Surrogate-model predictions

crystal	space group	case	theory	remark	result
theta-Al2O3	-	complex of bromine at the oxygen position and calcium at the aluminum position (Br_O–Ca_Al)	ML-estimated DFT-HSE06	-	Eb (> 0 is attractive) for Br_O⁻¹ + Ca_Al⁻¹ -> (Br_O–Ca_Al)⁻² 0.25 eV
baddeleyite-type HfO2	-	complex of aluminum at the hafnium position and a native oxygen interstitial (Al_Hf–O_i)	ML-predicted DFT-HSE06	-	Eb (> 0 is attractive) for Al_Hf⁰ + O_i⁺² -> (Al_Hf–O_i)⁺² 1.24 eV
GaSb	-	complex of magnesium at the gallium position and a copper interstitial defect (Mg_Ga–Cu_i)	ML-estimated DFT-HSE06	-	Eb (> 0 is attractive) for Mg_Ga⁻¹ + Cu_i⁺¹ -> (Mg_Ga–Cu_i)⁰ 0.37 eV
2H-MoS2	P6_3/mmc, no. 194	complex of carbon at the sulfur position and a cobalt interstitial defect (C_S–Co_i)	surrogate DFT-HSE06	-	Eb (> 0 is attractive) for neutral defects 1.57 eV
zinc-blende GaAs	F-43m	C on As's site next to Mn on Ga's site	ML-predicted DFT-HSE06	-	Eb (> 0 is attractive) for C_As⁻¹ + Mn_Ga⁺¹ -> (C_As–Mn_Ga)⁰ 0.35 eV
HfSiO4	I41/amd	Ta migration by the interstitial mechanism, zircon-type, charge +3	surrogate DFT-r2SCAN	-	migration barrier 0.73 eV
rutile TiO2	P4_2/mnm, no. 136	interstitial tantalum diffusion, net charge +5	ML-estimated DFT-r2SCAN	-	migration barrier 1.34 eV
3C-SiC	F-43m	Al on C's site next to La on C's site	ML-estimated DFT-HSE06	shallow levels aren't counted	acceptor ionization energy (0/-1) 1.95 eV